Machine-learning estimates, not calculations

TiAl(101) in contact with CdF2(110) | ML-estimated r2SCAN+rVV10 (remark: this method failed a lab check: a work of adhesion's change between two substrates) | work of separation W_sep 2.13 J m-2